# Surrogate-model predictions for known or invented materials (not first-principles results)

formula & symmetry & functional & predicted electronic band gap [eV] \\
\hline
monoclinic CaLaGa$_{3}$O$_{7}$ & P2$_{1}$ & ML-TASK & 5.3 \\